* S1 Se32 Sn32 Te7 (P6₃mc, #186): ML-r2SCAN+rVV10 reflectance (450 nm) 50 %
* Ag7 Ca3 In1 O25 V8 (P4/mmm, #123): ML-r2SCAN meta-GGA reflectance (450 nm) 21 %
* Lu4 Pt1 Ru2 Sn1 (R3̄m, #166): ML-r2SCAN meta-GGA reflectance (450 nm) 40 %
* Ag2 Al1 Mg4 Si1 (P6̄m2, #187): ML-r2SCAN meta-GGA reflectance (450 nm) 67 %
* ZrPdGe2 (Cmcm): ML-r2SCAN meta-GGA reflectance (450 nm) 53 %
* Y2Ti2Ge2C (I4/mmm): ML-r2SCAN meta-GGA reflectance (450 nm) 44 %
* Co3 Cu4 La9 Pd2 Sn9 (P6̄2m, #189): ML-r2SCAN meta-GGA reflectance (450 nm) 49 %
* Ag3 Al2 Ta3 (P6̄2m, #189): ML-r2SCAN meta-GGA reflectance (450 nm) 51 %